Crystal  Symmetry  Functional  Estimated E$_g$ [eV]
Sr2Y4Mg2Te5Se5  Pnna  ML-DFT-HSE06  1.8
triclinic Ba$_6$Hf$_3$Se$_4$S$_8$  P$\bar{1}$  ML-HSE06+D3  1.8